Estimates, from a fitted model

# ML-estimated band gap [eV]; ML-estimated modulus of rigidity [gigapascals]
Gd3Al5S12 = 3.2, 37
Cs0.05Rb0.95PSe6 = 2.2, 7.8
Zr0.1878Ti0.7512V0.089O1.972 = 2.6, 80
Y3SbO7 = 4.8, 90
Rb2Cr2Se7 = 1.1, 10
Sn2SbS1.51Se0.49I3 = 1.5, 10
BaAu2Se2 = 2.2, 10
Ca0.09Mg0.91O = 7.4, 120